Estimates, from a fitted model

For each compound: ML-estimated bandgap [electron-volts]; ML-estimated volume per atom [Å³]; ML-estimated formation enthalpy [eV/atom]; ML-estimated Debye temperature [K]
SeO 3.07 18.76 -0.55 189
Tl(GeTe2)2 0.70 31.5 -0.20 141
LaSe0.2S1.8 2.29 23.7 -2.12 293
Y1.44In0.56O3 4.52 14.26 -3.37 453
Sr0.75Ba0.25MnGe2Se6 1.93 26.3 -0.86 200
Cs0.96Rb0.04YbS2 2.81 28.1 -1.99 209
Cu0.45Ag0.5In0.8Al0.2Te2 (I-42d) 1.12 30.7 -0.33 179
Gd2Zr0.04C0.96Cl2 0.41 23.0 -1.75 240
Rb2Ga3AgSe6 1.92 28.5 -0.93 181
Ba3V3BrO10 2.88 17.35 -2.89 296
SrHgTe2 1.13 33.0 -1.01 151
Na2Ga2SiS6 3.64 22.7 -1.11 268
K3Ru2H9 3.43 14.09 -0.27 273
AgDyS2 (R-3m) 2.49 22.4 -1.53 220
B2Zn0.4Cd0.6H8 6.00 10.66 -0.02 270
NaTbSe2O6 4.89 14.80 -1.98 307
As4Cd3GeRb2 0.81 27.8 -0.36 194
K0.3Rb0.7GaS2 3.50 26.4 -1.26 224
Co0.5Ni0.5GeS 0.33 14.89 -0.43 431
MnSb1.8As0.2Se4 0.74 26.0 -0.41 165
Ta0.99P0.01Cu3Se4 2.38 22.2 -0.56 217
Bi0.47Dy0.53VO4 2.64 13.78 -2.58 353
InAs0.43Sb0.57 (F-43m) 0.12 31.3 -0.20 220
Sm0.6Er0.4FeO3 1.93 11.56 -2.84 475